Estimates for ideal, clean interfaces

surrogate r2SCAN+rVV10 predicts that a Ca(111)/MoN(101̄0) stack (remark: this method has passed no lab check, and failed one on pairs that react) has an ideal work of separation of 2.3 J m-2. surrogate r2SCAN+rVV10 gives P63/mmc Mo2GaC(10-12) on I41/amd HfSiO4(110) (remark: this method failed a lab check: work of separation) an ideal work of separation of 1 J m-2. surrogate r2SCAN+rVV10 predicts that P63/mmc Ti3AlC2(0001) on 4H SiC(0001)B (remark: this method failed a lab check: work of separation) has an ideal work of separation of 6.3 J m-2. surrogate r2SCAN+rVV10 gives Fm-3m TbTe(100) on P6/mmm LaZn5(11-21) an ideal work of separation of 1.2 J m-2. surrogate r2SCAN+rVV10 predicts that Ca₂Si(100) covered by cubic C(111) has an ideal work of separation of 1.8 J m-2. surrogate r2SCAN+rVV10 gives Cu₂GeTe₃(010) covered by Ti₂C(110) an ideal work of separation of 3.2 J m-2. surrogate r2SCAN+rVV10 gives Cu₃Ge(100) covered by Li(110) an ideal work of separation of 1.9 J m-2. surrogate r2SCAN+rVV10 predicts that Pm-3m HoRh(110) on P6/mmm TiB2(10-12) has an ideal work of separation of 3.4 J m-2. surrogate r2SCAN+rVV10 predicts that MgAu(100) covered by Gd₂BiO₂(103) has an ideal work of separation of 1.4 J m-2. surrogate r2SCAN+rVV10 gives Fm-3m HfN(100) on Pm-3n Nb3Ge(100) an ideal work of separation of 2.8 J m-2. surrogate r2SCAN+rVV10 gives a Mo(110)/TaSi₂(0001) stack (remark: this method has passed no lab check, and failed one on pairs that react) an ideal work of separation of 4.9 J m-2. surrogate r2SCAN+rVV10 gives CoSi₂(110) covered by Ti₂O₃(011̄2) an ideal work of separation of 1.8 J m-2.